ML estimates for materials that may not exist (not calculations).

When the AlN(10-10)–Y3Ge5 interface is calculated with ML-r2SCAN with HSE06 band edges (remark: this method failed a lab check), the E_c − E_F at the interface is 2.42 eV.

When PtTe2 monolayer on a WSi2(110) electrode is calculated with ML-r2SCAN+rVV10 with HSE06 band edges (remark: this method failed a lab check), the E_c − E_F at the interface is 0.83 eV.

When the Au host with Cu solute at T = 750 K is calculated with ML-r²SCAN, the free energy of grain boundary segregation is -0.16 eV.

We ran ML-BEEF-vdW, on RPBE's structures on the (210) Zr4V3Si3B3 surface (space group Pnma) and found that its ΔE_ads of H* (DFT, BEEF-vdW) is -1.03 eV.

When Ca5HfTi4N10 (space group Pnma) is calculated with ML-r²SCAN, the effective mass of holes is 0.92 m0.

We ran ML-r2SCAN+rVV10 with HSE06 band edges on the Ir(100)/Li2PdO2(001) interface (remark: this method failed a lab check) and found that its E_c − E_F at the interface is 1.63 eV.

We ran ML-r2SCAN+rVV10 on glassy Si0.365C0.635:H (26 at.% H, mass density 2.002 g cm⁻³) (remark: a learned potential made the glass) and found that its energy of formation from the elements is 0.20 eV per atom.

When interstitial O in Cu3NbO4 (space group P-43m) is calculated with ML-r2SCAN+rVV10 with HSE06 band edges (remark: further charges may be stable), the trap level E_t − E_v (+/0) is 0.55 eV.

We ran ML-PBEsol on the (001) Pt9AuS2Se6 surface (space group P1) and found that its surface energy γ is 0.71 J/m^2.

We ran ML-r²SCAN on MgRuS2 (space group P-3m1) and found that its electronic dielectric permittivity ε_el (r2SCAN meta-GGA) is 11.9.

When Al0.1875Ga0.8125As/Al0.0625Ga0.9375As on In0.3125Ga0.6875P(001) is calculated with ML-HSE06 with spin–orbit coupling (remark: this method failed a lab check), the VBO (first layer − the second layer) is -0.07 eV.

When the ZnS(110)–YZn12 interface is calculated with ML-r2SCAN with HSE06 band edges (remark: this method failed a lab check), the E_c − E_F at the interface is 1.21 eV.

When CrV(SbO4)2F2 (space group P-1) is calculated with ML-r2SCAN+U, the electron effective mass is 1.97 m0.

We ran ML-r²SCAN on Si2ZrC3 (space group P-3m1) and found that its electron-phonon resistivity at 300 K is 29.5 μΩ-cm.

We ran ML-PBEsol on YFeGeB3C (space group C2/m) and found that its ΔH_f is -0.43 eV per atom.

When glassy Y0.59Nb0.38Ti0.03Ox is calculated with ML-r²SCAN (remark: a learned potential made the glass), the static relative permittivity is 21.4.